Surrogate-model predictions

Within ML-predicted HSE06, the complex formed by silicon incorporated on the tin sublattice and tellurium incorporated on the oxygen sublattice in rutile tin dioxide (space group P4_2/mnm, tetragonal) is found to have a complex binding energy for neutral defects (> 0 is attractive) of 0.84 eV.

Within ML-predicted HSE06, vanadium (V, which isn't a vacancy) on Si's site next to interstitial Cr in 4H-SiC (space group P63mc) is found to have a complex binding energy for (vanadium_Si–Cr_i)⁺ from vanadium_Si⁰ + Cr_i⁺ (> 0 is attractive) of 1.35 eV.

The complex formed by tungsten incorporated on the calcium sublattice and the chlorine interstitial in alpha-calcium fluoride was studied in ML-HSE06 (remark: shallow levels aren't counted), where its ε(2-/3-) − Ev equals 9.26 eV.

Within ML-estimated HSE06, the complex formed by cadmium incorporated on the aluminum sublattice and lithium incorporated on the aluminum sublattice in AlN (aluminum nitride) is found to have a complex binding energy for neutral defects (> 0 is attractive) of 0.53 eV.

Within ML-HSE06, the complex formed by the cobalt interstitial and the sodium interstitial in Si (silicon) (remark: shallow levels aren't counted) is found to have an ε(2+/+) − Ev of 0.71 eV.

The complex formed by fluorine incorporated on the oxygen sublattice and the nitrogen interstitial in cubic scandium oxide was studied in surrogate HSE06 (remark: shallow levels aren't counted), where its ε(0/2-) − Ev equals 3.69 eV.

Within ML-estimated HSE06, the complex formed by rhenium incorporated on the aluminum sublattice and tellurium incorporated on the oxygen sublattice in sapphire (alumina) (remark: shallow levels aren't counted) is found to have an ε(-/2-) − Ev of 7.32 eV.

The complex formed by the hydrogen interstitial and the nitrogen interstitial in MgO (magnesium oxide) was studied in ML-estimated HSE06 (remark: shallow levels aren't counted), where its Ec − ε(3+/2+) equals 6.08 eV.

The complex formed by silver incorporated on the molybdenum sublattice and potassium incorporated on the molybdenum sublattice in 2H-molybdenum disulfide was studied in ML-predicted HSE06 (remark: shallow levels aren't counted), where its Ec − ε(0/-) equals 1.07 eV.

The complex formed by tantalum incorporated on the aluminum sublattice and the potassium interstitial in rhombohedral lanthanum aluminate (space group R-3c, rhombohedral) was studied in surrogate HSE06, where its complex binding energy for neutral defects (> 0 is attractive) equals 0.3 eV.

Within surrogate HSE06, the complex formed by arsenic incorporated on the tellurium sublattice and nitrogen incorporated on the tellurium sublattice in CdTe (cadmium telluride) is found to have a complex binding energy for (As_Te–N_Te)⁰ from As_Te⁺ + N_Te⁻ (> 0 is attractive) of 0.56 eV.

The complex formed by zirconium incorporated on the hafnium sublattice and the beryllium interstitial in baddeleyite-type hafnium oxide was studied in estimated HSE06, where its complex binding energy for (Zr_Hf–Be_i)⁻ from Zr_Hf⁰ + Be_i⁻ (> 0 is attractive) equals 0.24 eV.

Mg on Si's site next to N on O's site in HfSiO4 (space group I41/amd) was studied in ML-HSE06 (remark: shallow levels aren't counted), where its ε(4+/3+) − Ev equals 1.02 eV.

Within ML-estimated HSE06, the complex formed by molybdenum incorporated on the beryllium sublattice and the nitrogen interstitial in wurtzite beryllium oxide (space group P6_3mc, hexagonal) (remark: shallow levels aren't counted) is found to have an ε(3-/5-) − Ev of 9.17 eV.

The complex formed by beryllium incorporated on the boron sublattice and zinc incorporated on the boron sublattice in h-boron nitride (space group P6_3/mmc, hexagonal) was studied in estimated HSE06 (remark: shallow levels aren't counted), where its ε(-/2-) − Ev equals 3.09 eV.

The complex formed by iron incorporated on the indium sublattice and titanium incorporated on the indium sublattice in bixbyite indium oxide (space group Ia-3, cubic) was studied in estimated HSE06, where its complex binding energy for neutral defects (> 0 is attractive) equals 0.62 eV.

The complex formed by nitrogen incorporated on the oxygen sublattice and sodium incorporated on the strontium sublattice in tetragonal strontium titanate (space group I4/mcm, tetragonal) was studied in ML-HSE06, where its complex binding energy for (N_O–Na_Sr)⁴⁺ from N_O⁵⁺ + Na_Sr⁻ (> 0 is attractive) equals 0.55 eV.

The complex formed by fluorine incorporated on the oxygen sublattice and the potassium interstitial in hexagonal lanthanum oxide was studied in ML-HSE06, where its complex binding energy for neutral defects (> 0 is attractive) equals 0.6 eV.

The complex formed by arsenic incorporated on the germanium sublattice and carbon incorporated on the germanium sublattice in argutite (germanium dioxide) was studied in ML-estimated HSE06, where its complex binding energy for EF at midgap (> 0 is attractive) equals 0.33 eV.

The complex formed by arsenic incorporated on the nitrogen sublattice and yttrium incorporated on the gallium sublattice in GaN (gallium nitride) was studied in ML-predicted HSE06, where its complex binding energy for (As_N–Y_Ga)²⁺ from As_N⁺ + Y_Ga⁰ + h⁺ (> 0 is attractive) equals -0.04 eV.

The complex formed by zinc incorporated on the zirconium sublattice and a vacancy on the oxygen sublattice in monoclinic zirconia (space group P2_1/c, monoclinic) was studied in estimated HSE06, where its complex binding energy for (Zn_Zr–V_O)²⁻ from Zn_Zr²⁻ + V_O⁰ (> 0 is attractive) equals 0.89 eV.

The complex formed by a substitutional gallium impurity and the oxygen interstitial in Ge (germanium) was studied in estimated HSE06, where its complex binding energy for (Ga_Ge–O_i)⁻ from Ga_Ge⁻ + O_i⁰ (> 0 is attractive) equals 0.12 eV.

Si_i migration in rutile titanium dioxide (charge state +2) was studied in ML-r2SCAN, where its migration barrier equals 0.92 eV.

As migration by the vacancy mechanism in Ga2O3 (space group C2/m) (β-phase, on Ga's site, paired with a vacancy of Ga, charge -3) was studied in ML-predicted r2SCAN, where its migration barrier equals 2.62 eV.